Surrogate-model predictions

Compound  Space group  Case  Method  Remark  Result
HfO2  Pca2_1  migration of the Si interstitial, polar orthorhombic, +2 charge state  ML-hybrid DFT (HSE06)  -  migration barrier 1.9 eV
sapphire (Al2O3)  -  Sn–H defect pair (Sn_Al–H_i)  ML-hybrid DFT (HSE06)  shallow levels aren't counted  (0/-) level's depth below the conduction band minimum 1.63 eV
rutile TiO2  P42/mnm  Nb on Ti's site next to Se on O's site  surrogate hybrid DFT (HSE06)  -  binding energy Eb (Nb_Ti^• + Se_O^•••• + h⁺ -> (Nb_Ti-Se_O)^••••••, > 0 is attractive) -0.08 eV
cubic Y2O3  -  Ba–Na defect pair (Ba_Y–Na_i)  surrogate hybrid DFT (HSE06)  shallow levels aren't counted  (+/0) level relative to the valence band maximum 0.6 eV
wurtzite AlN  P63mc  Ge on Al's site next to interstitial C  ML-hybrid DFT (HSE06)  shallow levels aren't counted  (-/3-) level relative to the valence band maximum 5.33 eV
tetragonal GeO2  -  Sc–Fe defect pair (Sc_Ge–Fe_i)  ML-hybrid DFT (HSE06)  -  binding energy Eb (Sc_Ge′ + Fe_i^• -> (Sc_Ge-Fe_i)^×, > 0 is attractive) 0.79 eV
HfZrO4  Pc  Fe–N defect pair (Fe_Hf–N_O), ordered alloy structure  ML-hybrid DFT (HSE06)  shallow levels aren't counted  (2+/+) level relative to the valence band maximum 2.01 eV
InGaZnO4  P2/m  Nb–Sr defect pair (Nb_In–Sr_Zn), ordered alloy structure  ML-predicted hybrid DFT (HSE06)  -  binding energy Eb (neutral defects, > 0 is attractive) 0.15 eV